# Machine-learning estimates for known or invented materials

- Ba3B2N4 [Pm-3m, No. 221]: ML-DFT-r2SCAN mean electron effective mass 0.6 m_e
- Ca5H7C9BrO8 [P-1, No. 2]: ML-r²SCAN+rVV10 mean electron effective mass 4 m_e
- CaLaAgTe3 [P1]: ML-r²SCAN+rVV10 mean electron effective mass 0.6 m_e
- MnHgSnS4 [Pbcm, No. 57]: ML-r²SCAN+rVV10 mean electron effective mass 0.3 m_e
- Sr3Bi2O6 [C2/m, No. 12]: ML-DFT-r2SCAN mean electron effective mass 0.7 m_e
- Ca2Ti2Se3S3O24 [P-1]: ML-DFT-r2SCAN mean electron effective mass 11 m_e
- C7H3I2BiO [P-1]: ML-r²SCAN+rVV10 mean electron effective mass 2.1 m_e
- Zr5Os2O12 [C2/c, No. 15]: ML-DFT-r2SCAN mean electron effective mass 2.7 m_e
- ScBiTe2O [P2_13, No. 198]: ML-DFT-r2SCAN mean electron effective mass 0.7 m_e
- Rb6Cr3Ag9SeSCl20 [I4, No. 79]: ML-DFT-r2SCAN mean electron effective mass 4 m_e
- C14H18N2O3S [P-1, No. 2]: ML-r²SCAN+rVV10 mean electron effective mass 8 m_e
- C10H10Br2O2S [Cc, No. 9]: ML-r²SCAN+rVV10 mean electron effective mass 6 m_e
- K4Mg2Al2Ge3O13 [Cc, No. 9]: ML-DFT-r2SCAN mean electron effective mass 0.5 m_e
- LiTiNiAl [F-43m]: ML-DFT-r2SCAN mean electron effective mass 1.4 m_e
- CsPaO3 [Imm2, No. 44]: ML-DFT-r2SCAN mean electron effective mass 18 m_e
- Sn2Te3Se3S2O25 [P-1]: ML-r²SCAN, without spin-orbit coupling, over all directions mean electron effective mass 1.5 m_e
- MgGeN2 [Pna21]: ML-DFT-r2SCAN mean electron effective mass 0.27 m_e
- CaTiSnPoIr [P-1]: ML-DFT-r2SCAN mean electron effective mass 1.2 m_e
- B12F24CuN10O8 [P-1, No. 2]: ML-r²SCAN+rVV10 mean electron effective mass 34 m_e
- V5Cu2Ag3Se10 [Pbcm]: ML-DFT-r2SCAN mean electron effective mass 3 m_e
- Tl2Na3IO4 [C2/m, No. 12]: ML-DFT-r2SCAN mean electron effective mass 0.4 m_e
- AgTcO4 [I41/a]: ML-DFT-r2SCAN mean electron effective mass 1.4 m_e
- Ti8V9Ga14Se42O7 [P1]: ML-r²SCAN+U mean electron effective mass 7 m_e
- LiMgBeH5 [C2/c]: ML-DFT-r2SCAN mean electron effective mass 0.6 m_e